| crystal | theory | remark | electron barrier from the first layer into the second [eV] |
|---|---|---|---|
| K0.5Na0.5TaO3/K0.5Ag0.5TaO3 heterojunction, pseudomorphic on GdScO3(001) | an ML model of a dielectric-dependent hybrid + SOC | this method failed a lab check | -0.03 |
| Ba0.5Sr0.5HfO3/PbTiO3 heterojunction, pseudomorphic on LaYO3(001) | an ML model of a dielectric-dependent hybrid + SOC | this method failed a lab check | -2.34 |
| Sr0.5Pb0.5Sn0.75Ti0.25O3/PbSnO3 heterojunction, pseudomorphic on KTaO3(001) | an ML model of a dielectric-dependent hybrid + SOC | this method failed a lab check | -0.99 |
| β-Al0.75In0.25GaO3/β-(Al0.75In0.25)2O3 heterojunction, pseudomorphic on β-Ga2O3(010) | an ML model of a dielectric-dependent hybrid + SOC | this method failed a lab check | 0.30 |
| β-(Al0.375Ga0.625)2O3/β-(Al0.625Ga0.375)2O3 heterojunction, pseudomorphic on β-In0.5Ga1.5O3(010) | an ML model of a dielectric-dependent hybrid + SOC | this method failed a lab check | 0.47 |
| K0.5Ag0.5TaO3/SrSnO3 heterojunction, pseudomorphic on LaScO3(001) | an ML model of a dielectric-dependent hybrid + SOC | this method failed a lab check | 0.03 |
| LaInO3/Sr0.5Ca0.5ZrO3 heterojunction, pseudomorphic on PbHfO3(001) | an ML model of a dielectric-dependent hybrid + SOC | this method failed a lab check | 0.44 |
| β-(Al0.75Ga0.25)2O3/β-(In0.125Ga0.875)2O3 heterojunction, pseudomorphic on β-Ga2O3(−201) | an ML model of a dielectric-dependent hybrid + SOC | this method failed a lab check | -1.26 |
| β-Ga2O3/β-Al1.5Ga0.5O3 on β-Ga2O3(001) | an ML model of a dielectric-dependent hybrid + SOC | this method failed a lab check | 1.26 |
| Ba0.5Pb0.5SnO3/CaZrO3 on SrTiO3(001) | an ML model of a dielectric-dependent hybrid + SOC | this method failed a lab check | 2.51 |
| SrHf0.75Ti0.25O3/LaGaO3 heterojunction, pseudomorphic on SrSn0.5Ti0.5O3(001) | an ML model of a dielectric-dependent hybrid + SOC | this method failed a lab check | 0.86 |
| YAlO3/YSc0.5Lu0.5O3 heterojunction, pseudomorphic on CaTiO3(001) | an ML model of a dielectric-dependent hybrid + SOC | this method failed a lab check | 0.02 |
| NaTaO3/La0.5Bi0.5Al0.25Sc0.75O3 heterojunction, pseudomorphic on Ba0.5Pb0.5TiO3(001) | an ML model of a dielectric-dependent hybrid + SOC | this method failed a lab check | 0.40 |
| LaGaO3/Sr0.5Pb0.5Zr0.75Ti0.25O3 heterojunction, pseudomorphic on SrZrO3(001) | an ML model of a dielectric-dependent hybrid + SOC | this method failed a lab check | -0.89 |
| β-Al0.5In0.25Ga1.25O3/β-(Al0.25Ga0.75)2O3 heterojunction, pseudomorphic on β-In0.25Ga1.75O3(001) | an ML model of a dielectric-dependent hybrid + SOC | this method failed a lab check | 0.13 |
| β-Al0.25In0.25Ga1.5O3/β-Al0.5In0.5GaO3 heterojunction, pseudomorphic on β-Al1.25In0.25Ga0.5O3(001) | an ML model of a dielectric-dependent hybrid + SOC | this method failed a lab check | -0.07 |
| Ba0.5Ca0.5Hf0.25Ti0.75O3/LaAl0.75Lu0.25O3 heterojunction, pseudomorphic on YGa0.25Lu0.75O3(001) | an ML model of a dielectric-dependent hybrid + SOC | this method failed a lab check | 2.64 |
| Ba0.5Sr0.5Hf0.25Ge0.75O3/CaSnO3 heterojunction, pseudomorphic on LaScO3(001) | an ML model of a dielectric-dependent hybrid + SOC | this method failed a lab check | 0.16 |
| Ba0.5Sr0.5TiO3/BaHf0.25Ge0.75O3 heterojunction, pseudomorphic on KTa0.5Sb0.5O3(001) | an ML model of a dielectric-dependent hybrid + SOC | this method failed a lab check | 0.01 |
| β-Ga2O3/β-Al0.75In0.5Ga0.75O3 on β-Al0.75Ga1.25O3(001) | an ML model of a dielectric-dependent hybrid + SOC | this method failed a lab check | -0.02 |
| Sr0.5Pb0.5Zr0.75Hf0.25O3/K0.5Ag0.5TaO3 on PbHfO3(001) | an ML model of a dielectric-dependent hybrid + SOC | this method failed a lab check | -1.39 |
| SrZrO3/KTa0.5Sb0.5O3 heterojunction, pseudomorphic on PbSnO3(001) | an ML model of a dielectric-dependent hybrid + SOC | this method failed a lab check | -1.23 |
| β-Al0.25In0.25Ga1.5O3/β-(In0.25Ga0.75)2O3 heterojunction, pseudomorphic on β-AlGaO3(010) | an ML model of a dielectric-dependent hybrid + SOC | this method failed a lab check | -0.54 |
| NaTaO3/KTa0.75Nb0.25O3 on PrScO3(001) | an ML model of a dielectric-dependent hybrid + SOC | this method failed a lab check | -0.54 |